Approximate values from a learned model for real and hypothetical materials:

compound  symmetry  method  remark  estimated bandgap [eV]
BaPd₂SnBi  P2₁/m, monoclinic  ML-HSE06  -  0.00
C₁₀H₁₃N₃O₆  P1, triclinic  ML-HSE06  -  4.00
Sr₇Cd₅Cu₂Ir₂  Pmmn, orthorhombic  ML-HSE06  -  0.00
Rb4Ce3PuSi6Se17  R-3m  ML-DD-RSH-CAM with spin-orbit coupling  -  3.36
Cr4Sb3Se3N3  C2  ML-HSE06  -  0.00
Zn3Cd7(OH)10Cl10  P2/m  ML-HSE06+D3  -  3.90
Sn2Ge2SeS3  Pm  ML-HSE06  -  1.11
Sb₂Te₂S₅O₅  P6₃/m, hexagonal  ML-DD-r2SCANH with spin-orbit coupling  -  2.61
SrSc₆Ni₄OsO₁₈  P312, trigonal  ML-HSE06  -  1.31
GaBi₁₅Br₄₈  Cm, monoclinic  ML-HSE06+D3  -  3.26
Sm₂ReO₅  P4/n, tetragonal  ML-HSE06  4f levels left out  2.12
Ca₄Cd₂As₂Te₃  P3̄m1, trigonal  ML-G0W0 with spin-orbit coupling  -  1.74
BiZn₂ScO₆  R3, rhombohedral  ML-HSE06  -  2.87
RuBr₂Cl  Pmmn, orthorhombic  ML-HSE06  -  0.99
GaTi₂SbO₈  P2/m, monoclinic  ML-DD-r2SCANH with spin-orbit coupling  -  4.10
Cu3NiO6  P1  ML-HSE06  -  0.97
Sr3ZrSe5  Pnma  ML-HSE06  -  2.00
ScInCrCl₆  P4₁22, tetragonal  ML-HSE06  -  2.93
La2ScHfO6  C2/m  ML-HSE06  -  0.00
Sc₄Te₅O  R3m, rhombohedral  ML-HSE06  -  0.20
C₈H₁₀Cl₂N₆Be  C2/c, monoclinic  ML-HSE06  -  4.58
Rb₃GdSc₂O₆  C2/m, monoclinic  ML-HSE06  -  4.84
CoAl5Te3O18  P321  ML-HSE06  -  3.76
Fr6Li3Ga2P3S16  P4/mbm  ML-HSE06  -  3.31
Cu₅InTe₄  P4/mmm, tetragonal  ML-HSE06  -  0.00
YRh(BO₃)₂  R3̄, rhombohedral  ML-HSE06  -  3.95
C6H24F2N12O10P2  P1  ML-HSE06  -  6.36
ZnGa₂Se₄  I4̄, tetragonal  ML-HSE06  -  2.52
ZnPuH2Cl8  P-1  ML-HSE06  -  2.52
Bi2Se  C2/m  ML-HSE06  -  0.00
ZrSn₂Sb₂  P3̄m1, trigonal  ML-HSE06  -  0.00
La₂Br₅Cl  P2₁, monoclinic  ML-HSE06  -  4.93